Predictions of a model fitted to DFT for materials that may not exist (not simulated directly):

With ML-DFT-r2SCAN, we obtain for amorphous potassium aluminum tantalum oxynitride (K0.6Al0.21Ta0.19O0.5N0.393) (remark: a learned potential made the glass) a total dielectric constant (electronic + ionic) of 10.5.
With ML-DFT-r2SCAN, we obtain for amorphous Ta0.69W0.31O2.66 (remark: a learned potential made the glass) a total dielectric constant (electronic + ionic) of 16.6.
Calculations on amorphous B0.59Ca0.41O1.3 with ML-DFT-r2SCAN (remark: a learned potential made the glass) yield a total dielectric constant (electronic + ionic) of 8.2.
With ML-DFT-r2SCAN, we obtain for amorphous Ti66N34 oxide (remark: a learned potential made the glass) a total dielectric constant (electronic + ionic) of 23.3.
With ML-DFT-r2SCAN, we obtain for amorphous Al0.66N0.34 (2.188 g/cm3) (remark: a learned potential made the glass) a total dielectric constant (electronic + ionic) of 10.9.
Calculations on amorphous aluminum silicon oxynitride (Al0.6Si0.4O1.035N0.443) with ML-DFT-r2SCAN (remark: a learned potential made the glass) yield a total dielectric constant (electronic + ionic) of 7.9.
Calculations on amorphous Hf0.66Ge0.13Si0.12Y0.09O1.96 with ML-DFT-r2SCAN (remark: a learned potential made the glass) yield a total dielectric constant (electronic + ionic) of 15.1.
With ML-DFT-r2SCAN, we obtain for amorphous aluminum titanium silicon oxynitride (Al0.77Ti0.11Si0.12O0.893N0.481) (remark: a learned potential made the glass) a total dielectric constant (electronic + ionic) of 10.5.
With ML-DFT-r2SCAN, we obtain for amorphous Nb0.93Hf0.07O2.46 (remark: a learned potential made the glass) a total dielectric constant (electronic + ionic) of 23.6.
With ML-DFT-r2SCAN, we obtain for amorphous Si0.49Al0.41K0.1O1.65 (remark: a learned potential made the glass) a total dielectric constant (electronic + ionic) of 5.51.
Calculations on amorphous Y48Al32Si20 oxide with ML-DFT-r2SCAN (remark: a learned potential made the glass) yield a total dielectric constant (electronic + ionic) of 12.2.
Calculations on amorphous Y86W8Si6 oxide with ML-DFT-r2SCAN (remark: a learned potential made the glass) yield a total dielectric constant (electronic + ionic) of 18.0.
With ML-DFT-r2SCAN, we obtain for amorphous S0.37Ge0.33Te0.3 (remark: a learned potential made the glass) a total dielectric constant (electronic + ionic) of 13.0.
With ML-DFT-r2SCAN, we obtain for amorphous hafnium silicon oxynitride (Hf0.94Si0.06O1.556N0.296) (remark: a learned potential made the glass) a total dielectric constant (electronic + ionic) of 20.1.
With ML-DFT-r2SCAN, we obtain for amorphous Al0.45Zn0.34B0.21O1.33 (remark: a learned potential made the glass) a total dielectric constant (electronic + ionic) of 8.6.
Calculations on amorphous Ti0.34Te0.3Bi0.22Pb0.14O1.75 with ML-DFT-r2SCAN (remark: a learned potential made the glass) yield a total dielectric constant (electronic + ionic) of 25.9.